Estimated by a model fitted to DFT

1. cubic TiC(100)/hexagonal Ti2AlC(0001) interface: ML-r2SCAN+rVV10 work of interfacial separation 4.1 J m-2
2. tetragonal MnIr(110)/body-centered cubic Li(100) interface: ML-r2SCAN+rVV10 work of interfacial separation 2.6 J m-2
3. hexagonal YSi2(11-20)/cubic ZnSe(111)A interface: ML-r2SCAN+rVV10 (remark: this method failed a lab check: work of separation) work of interfacial separation 0.92 J m-2
4. orthorhombic NbB(001)/tetragonal WSi2(101) interface: ML-r2SCAN+rVV10 work of interfacial separation 5.52 J m-2
5. Co(0001)/N-terminated Ta2N(−12−11) stack: ML-r2SCAN+rVV10 (remark: this method has passed no lab check, and failed one on pairs that react) work of separation (WoS) 3.78 J m-2
6. cubic CoSi2(110)/monoclinic LuNbO4(010) interface: ML-r2SCAN+rVV10 (remark: this method failed a lab check: work of separation) work of interfacial separation 0.67 J m-2
7. orthorhombic NiSi(001)/rhombohedral ScAlCO(01-12) interface: ML-r2SCAN+rVV10 (remark: this method failed a lab check: work of separation) work of interfacial separation 2.06 J m-2
8. tetragonal AlInP2(100) [zincblende (110)]/antifluorite K2Te(111) interface: ML-r2SCAN+rVV10 work of interfacial separation 0.25 J m-2
9. P-31m Ta2N(10-10) on Pnma YAlO3(001): ML-r2SCAN+rVV10 (remark: this method failed a lab check: work of separation) work of interfacial separation 2.01 J m-2
10. trigonal Ag2F(01-11)/tetragonal InGaP2(100) [zincblende (110)] interface: ML-r2SCAN+rVV10 (remark: this method failed a lab check: work of separation) work of interfacial separation 1.09 J m-2
11. zircon-type ZrSiO4(110)/rhombohedral BaSiF6(11-20) interface: ML-r2SCAN+rVV10 work of interfacial separation 0.34 J m-2
12. tetragonal Hf2Ge(101)/tetragonal Ba3In2O6(001) interface: ML-r2SCAN+rVV10 (remark: this method failed a lab check: work of separation) work of interfacial separation 1.99 J m-2
13. Chevrel-phase Mo3Te4(11-20)/hexagonal CuS(0001) interface: ML-r2SCAN+rVV10 work of interfacial separation 0.57 J m-2
14. tetragonal Zr3Te(100)/scheelite-type SrZnF4(001) interface: ML-r2SCAN+rVV10 (remark: this method failed a lab check: work of separation) work of interfacial separation 1.68 J m-2
15. Pnma PrScO3(100) on F-43m GaP(110): ML-r2SCAN+rVV10 work of interfacial separation 1.31 J m-2
16. tetragonal Hf3Te2(001)/orthorhombic CaCl2(010) interface: ML-r2SCAN+rVV10 (remark: this method failed a lab check: work of separation) work of interfacial separation 0.16 J m-2